Estimated by a model fitted to DFT

When Zr on Hf's site next to interstitial Cr in polar orthorhombic HfO2 is calculated with ML-predicted HSE06 (remark: shallow levels aren't counted), the depth of the -1/-2 level below the CBM is 0.78 eV.